Estimates, from a fitted model

Each compound, then its ML-estimated bandgap [electronvolts]
SrAl2GeS6: 3.40
La₀.₉₁₂B₀.₀₄₈FeO₃: 2.22
NiTl₃Nb₂Se₁₂: 0.86
Ti₂Sc₅HO₁₂: 3.94
CuLaTe₂ [P-3m1, No. 164]: 0.87
Ce₂Na₈I₁₈O₅₃: 2.66
EuNaH₃: 1.78
TlLuS₂: 1.94
Sc₀.₂₆Yb₀.₇₄AsO₄: 4.08
Rb9O4: 2.35
Nb2AgPS9.6Se0.4: 1.72
ammonium hexachloropalladate: 2.46
RhIn(FeO3)2: 1.50
Sr2Y0.9In0.1NbO6: 3.86
BaCu₂Ge₀.₂Sn₀.₈Se₄: 1.60
BiRbTe₂: 0.58
Al₂BaSiTe₆: 1.84
MoCa₂O₅: 3.64
SrS0.8Se0.2: 4.02
Tm₄IrSe₄O₄: 1.06
Co₂Sn₀.₀₆Ge₂.₉₄Se₃: 0.57
InBa₃Na₃As₄: 1.11
Ba0.99Ni0.01F2: 8.94
Ag₆Ga₆ZnGe₃S₁₉: 2.77